Q: What does ML-r2SCAN give for a-Y0.43Nb0.36Si0.13B0.08O1.93 (remark: a learned potential made the glass)?
A: The static relative permittivity is 17.0.